Approximate values: calculated results with some random noise added.

For Cu as an interstitial at the interface of Si0.5Ge0.5 on Si(111) (1.95×10¹⁴ per cm²) (remark: another sort of site lies lower; the alloy is an ordered stand-in), the approximate DFT (r2SCAN) energy to move the dopant from the silicon interior to the Si₀.₅Ge₀.₅ interior is about 0.42 eV.
The entry for Pb_Ge or Pb_Si at the Si₀.₇₅Ge₀.₂₅/Si(110) interface (1.19×10¹⁴ per cm²) (remark: the alloy is an ordered stand-in) records the approximate hybrid DFT (HSE06) energy to move the dopant from the silicon interior to the Si₀.₇₅Ge₀.₂₅ interior as -0.1 eV.
According to approximate DFT (r2SCAN), the energy to move the dopant from the germanium interior to the GaAs interior for an interstitial O atom at the GaAs-on-Ge(001) interface (1.55×10¹⁴ per cm²) (remark: a nearly equal site gives another shift) equals 0.50 eV.
For the Si/Si₀.₇₅Ge₀.₂₅(001) heterojunction with Li incorporated interstitially at the interface (1.66×10¹⁴ per cm²) (remark: the alloy is an ordered stand-in), we find the approximate DFT (r2SCAN) energy of transfer from bulk Si₀.₇₅Ge₀.₂₅ to bulk silicon to be -0.02 eV.
